Crystal; Method; Remark; Φ_Bn [eV]
Fm-3m CoSi2(111) on P63/mmc Sc2O2S(0001); ML-r2SCAN+rVV10 with HSE06 band edges; this method failed a lab check; 0.80
Fm-3m Ag(100) on P63/mmc LiNbO2(0001); ML-r2SCAN+rVV10 with HSE06 band edges; this method failed a lab check; 2.29
Pnma PdSi(011) on Fd-3m C(110), fit 2; ML-r2SCAN+rVV10 with HSE06 band edges; this method failed a lab check; 4.22
Pbcn W2C(101) on I41/amd TbPO4(100); ML-r2SCAN+rVV10 with HSE06 band edges; "this method failed a lab check; 4f levels left out"; 3.18
Pm-3m HfIr3(110) on Fm-3m BaO(100), coincidence cell 2; ML-r2SCAN+rVV10 with HSE06 band edges; this method failed a lab check; 0.48
Pm-3m YAg(110) on P-31m CaSb2O6(10-11); ML-r2SCAN+rVV10 with HSE06 band edges; this method failed a lab check; 0.26
Pm-3n Nb3Te(110) on Pnnm AlSe2(010); ML-r2SCAN+rVV10 with HSE06 band edges; this method failed a lab check; 0.91
P6/mmm YSi2(10-10) on I41/a BaAu2O4(112); ML-r2SCAN+rVV10 with HSE06 band edges; this method failed a lab check; 1.12
Pnma TiB(001) on Pa-3 ZnSe2(100); ML-r2SCAN+rVV10 with HSE06 band edges; this method failed a lab check; 0.95
C2/m TaSb2(001) on P63/m Ba4Ta2O9(0001); ML-r2SCAN+rVV10 with HSE06 band edges; this method failed a lab check; 1.84
P42/mnm MoO2(100) on Pnma YAlO3(100), fit 2; ML-r2SCAN+rVV10 with HSE06 band edges; this method failed a lab check; 3.90
Fm-3m Pd(111) on I-42d CuAlTe2(001); ML-r2SCAN+rVV10 with HSE06 band edges; this method failed a lab check; 1.72